Machine-learning estimates for real and hypothetical materials.

| formula | symmetry | method | electron-phonon resistivity at 300 K [μΩ-cm] |
|---|---|---|---|
| Li2P | #62 | ML-r²SCAN | 45.6 |
| YNiPdIn | #216 | ML-r²SCAN | 21.2 |
| YPtSn | P2/m | ML-r²SCAN | 31.5 |
| CoPt12Ga3 | #123 | ML-r²SCAN | 33.1 |
| ordered NiGe0.75Si0.25 | #11 | ML-GGA-PBEsol | 10.7 |
| Ti7Be4Ni7Pd | P3m1 | ML-r²SCAN | 113 |
| TiNb3S6 | #182 | ML-r²SCAN | 78 |
| YCu7O4 | R3m | ML-r²SCAN | 64 |
| LaY7P16 | P31m | ML-GGA-PBEsol | 49 |
| FeThN2 | #123 | ML-r²SCAN | 28.1 |
| Pt5ZnSe | P4/mmm | ML-r²SCAN | 35.3 |
| PdZr2 | Fm-3m | ML-r²SCAN | 35.3 |
| CuGa3 | #71 | ML-r²SCAN | 12.4 |
| Nb3SbS6 | #187 | ML-r²SCAN | 81 |
| Nd8Ni8Sn3Ge | #129 | ML-PBEsol + SOC | 147 |
| NbRhGe | #62 | ML-PBEsol + SOC | 59 |